Approximate values: calculated results with some random noise added.

Note on monolayer In2Se3-oct stacked on monolayer Cu2WS4: barrier height for electrons going from the bottom layer to the top layer with approximate r2SCAN+rVV10 with HSE06 band edges is -1.60 eV.
In approximate r2SCAN+rVV10 with HSE06 band edges, the barrier height for electrons going from the bottom layer to the top layer associated with Bi2Te3 on In2Se3-oct is 0.1 eV.
This section concerns monolayer SrFI stacked on monolayer WSe2, whose barrier height for electrons going from the bottom layer to the top layer in approximate r2SCAN+rVV10 with HSE06 band edges is 1.4 eV.
For reference, the approximate r2SCAN+rVV10 with HSE06 band edges barrier height for electrons going from the bottom layer to the top layer for monolayer BN stacked on monolayer HfSe2 is about 3.9 eV.
The approximate r2SCAN+rVV10 with HSE06 band edges barrier height for electrons going from the bottom layer to the top layer for InOCl on WSi2N4 is -1.43 eV.
Checked the approximate r2SCAN+rVV10 with HSE06 band edges barrier height for electrons going from the bottom layer to the top layer for monolayer PtS2 stacked on monolayer PtTeS and got 1.11 eV.
Turning to monolayer GaGeTe stacked on monolayer phosphorene, the approximate r2SCAN+rVV10 with HSE06 band edges barrier height for electrons going from the bottom layer to the top layer amounts to about 0.0 eV.
Note on WSTe on Mo0.25W0.75Se2: barrier height for electrons going from the bottom layer to the top layer with approximate r2SCAN+rVV10 with HSE06 band edges is 0.7 eV.
Based on approximate r2SCAN+rVV10 with HSE06 band edges, the barrier height for electrons going from the bottom layer to the top layer for monolayer MoxW1−xTe2 (x = 0.75) stacked on monolayer HfSe2 is estimated at about 0.55 eV.
[approximate r2SCAN+rVV10 with HSE06 band edges] The barrier height for electrons going from the bottom layer to the top layer for monolayer GeBi2Te4 stacked on monolayer BiTeCl (remark: unreliable, as it has next to no gap) is about 0.97 eV.
The barrier height for electrons going from the bottom layer to the top layer for LaOBr on BiI3, according to approximate r2SCAN+rVV10 with HSE06 band edges, is 1.94 eV.
The approximate r2SCAN+rVV10 with HSE06 band edges number for the barrier height for electrons going from the bottom layer to the top layer of monolayer Bi2Te3 stacked on monolayer ZrNI is about -0.59 eV.
The table lists the approximate r2SCAN+rVV10 with HSE06 band edges barrier height for electrons going from the bottom layer to the top layer for monolayer SnSe2 stacked on monolayer MoxW1−xTe2 (x = 0.5) (remark: unreliable, as it has next to no gap) as about -1.2 eV.
Note on monolayer HfS2 stacked on monolayer MoO3 (remark: unreliable, as it has next to no gap): barrier height for electrons going from the bottom layer to the top layer with approximate r2SCAN+rVV10 with HSE06 band edges is 1.8 eV.
Modelling Mo0.25W0.75Te2 on PtTeSe with approximate r2SCAN+rVV10 with HSE06 band edges, one finds that the barrier height for electrons going from the bottom layer to the top layer is about 0.9 eV.
Going by approximate r2SCAN+rVV10 with HSE06 band edges, the barrier height for electrons going from the bottom layer to the top layer for monolayer MoxW1−xSe2 (x = 0.25) stacked on monolayer ZrSe2 should be 1.24 eV.
Turning to monolayer PtTe2 stacked on monolayer PdSe2, the approximate r2SCAN+rVV10 with HSE06 band edges barrier height for electrons going from the bottom layer to the top layer amounts to 0.4 eV.
